# Estimates from a network trained on simulations (not simulated directly)

With ML-r2SCAN meta-GGA, we obtain for the (111) face of IrTaGe (F-43m) a surface energy of 2.32 J/m².
Calculations on the (10-1) face of Y3Rh2Ge4 (C2/m) with ML-r2SCAN meta-GGA yield a surface energy of 1.24 J/m².